Estimates, from a fitted model

For each compound: ML-estimated dielectric constant; ML-estimated atomic volume [Å³ per atom]
Sr$_{0.96}$K$_{0.04}$Cu$_2$O$_2$ 12.7 14.8
Y$_{0.6}$Al$_{0.4}$N 20.1 13.3
AgGeAlO$_4$ 6.4 14.3
Ca$_2$BaWO$_6$ 21.3 14.1
K$_4$AlSbO$_6$ 9.0 15.7
Ba$_8$Mn$_8$O$_{23}$ 32.4 13.3
Cmcm CaIr0.4Pt0.6O3 13.0 11.4
P$\bar{1}$ Cu$_4$HfN$_4$ 14.1 11.5
P312 SnTePbO$_6$ 20.1 14.4
Zr$_3$SnO$_8$ 22.2 11.5
SrCu$_2$F$_6$ 6.0 13.4
BaGeTeO$_6$ 9.3 14.5
Li$_3$SbB$_{0.0236}$Ga$_{0.0354}$O$_{4.089}$ 10.8 9.5
Ca0.24Sr0.76MnO3 40.9 11.3
Pnma TbBiO$_3$ 33.3 15.2
I4$_1$/a CaS$_{0.96}$Mo$_{0.04}$O$_4$ 8.3 12.2
Gd$_2$Cu$_2$O$_5$ 13.7 13.1
Ba$_2$As$_2$O$_7$ 9.4 16.7
double perovskite Sr$_2$GdNbO$_6$ 31.5 14.2
C2/c BaP$_2$PtO$_8$ 7.7 13.5
NaSr$_4$Ta$_3$O$_{12}$ 37.7 13.5
La2MoN4 23.4 16.1
Mg3GeO2(BO3)2 8.0 9.4
Gd2Ti2SiO9 24.6 11.8